According to ML-r²SCAN+rVV10, the tetragonal TaAs (001)/trigonal Zr5Te6 (10-10) interface (remark: this method failed a lab check) has a work of separation W_sep of 2.82 J m-2.
At the ML-r²SCAN+rVV10 level, WSb2O8 (C2/m) shows an electron band mass of 0.55 m₀.
According to ML-r²SCAN+rVV10 with HSE06 band edges, Ti at the vanadium position in vanadium pentoxide (V2O5) (Pmmn) (remark: further charges may be stable) has a donor level (0/1+) above E_v of 1.35 eV.
At the ML-HSE06 level, the (010) face of calcium niobium oxide CaNb2O4 (Pbcm) (from the bulk band edges) shows an E_vac − E_VBM of 2.06 eV.
At the ML-r2SCAN level, Zr3Be/a-ZrO2, interfacial oxygen 4.5 nm⁻² (remark: a learned potential made the glass) shows an unrelaxed work of adhesion of 3.74 J m-2.
At the ML-r2SCAN level, the Sc-Cu-Fe compound ScCu4Fe2 (I4/mmm) shows a predicted band-gap energy of 0.00 eV.
According to ML-r²SCAN+rVV10, a (001)-oriented KHf2SbS6 surface (C2/m) has a γ_surf of 0.24 J m-2.
According to ML-r²SCAN+rVV10, CsNa2BO3 (Pmmn) has an electron band mass of 0.47 m₀.
At the ML-r2SCAN level, the (210) face of Cu-Zn compound CuZn (Pm-3m) shows a γ_surf of 1.54 J m-2.
According to ML-r²SCAN with HSE06 band edges, a Ca-on-Si antisite defect in CaSiP2 (Pna21) (in the growth limit that most favours this defect) (remark: further charges may be stable) has a ΔH_f (E_F = E_VBM + E_g/2) of 2.43 eV.
At the ML-r²SCAN+rVV10 level, the lanthanum magnesium oxide La3MgO (Imma) shows a bulk modulus K of 55 GPa.
At the ML-r2SCAN level, the V-Mo-Ru compound V6Mo3Ru (P21/m) shows a ρ(300 K) of 13.5 uOhm cm.
According to ML-BEEF-vdW, on RPBE's structures, the (112) face of Ce-Li compound CeLi2 (I41/amd) has a BEEF-vdW adsorption energy of CO of -2.02 eV.
At the ML-r²SCAN+rVV10 with HSE06 band edges level, an Ag monovacancy in Ag2SnTeS2 (Imm2) (in the growth limit that most favours this defect) (remark: further charges may be stable) shows a ΔH_f (E_F = E_VBM + E_g/2) of 0.53 eV.
According to ML-r²SCAN+rVV10, the RuAl (110)/N-ended Ta2N (−12−11) interface (remark: this method failed a lab check) has a work of separation W_sep of 3.74 J m-2.
At the ML-r²SCAN+rVV10 with HSE06 band edges level, the Bi (0001)/ZrO2-ended BaZrO3 (001) interface shows a Schottky barrier height for electrons of 2.42 eV.